monoclinic cesium dihydrogen phosphate (space group P21/m), substitutional fluorine on the oxygen site | ML-HSE06 hybrid DFT (remark: further charges may be stable) | (+/0) level relative to the valence band maximum 4.70 eV
La2(SeO3)3 (space group Pnma), Cl on O's site | ML-r2SCAN with HSE06 band edges (remark: further charges may be stable) | (+/0) level relative to the valence band maximum 2.06 eV